Surrogate-model predictions

With surrogate r²SCAN+rVV10, we obtain for Pmmn RuB2(001) on P-62m TaN(11-20) a work of separation of 3.01 J/m².